triclinic C18H12O6Si (P-1) / ML-r2SCAN+rVV10 / average electron effective mass: 7 m0
triclinic K5Sc3PaTe3Se8 (P-1) / ML-r2SCAN+rVV10 / average electron effective mass: 2.5 m0